Rough figures, taken from calculations and perturbed at random.

The entry for the (Ta_Hf + Al_Hf) complex in ordered Hf0.5Zr0.5O2 (Pc, ordered alloy) records the approximate r²SCAN (1+/0) charge transition level above the VBM as about 0.36 eV.
For a system consisting of the (Al_Zn + Al_Zn) complex in zinc-blende ZnS (F-43m), the approximate HSE06 complex binding energy (neutral pair from neutral constituents, isolated defects minus complex) is about 0.11 eV.
Entry for Li on Zn's site next to Sn on In's site in InGaZnO4 (P2/m, an ordered alloy): approximate HSE06 complex binding energy (neutral pair from neutral constituents, isolated defects minus complex) = 3.4 eV.
Using approximate HSE06, we find that the metastable (1−/2−) charge transition level below the CBM for the (V_Al + Ca_La) complex in rhombohedral perovskite lanthanum aluminium oxide is about 4.09 eV.
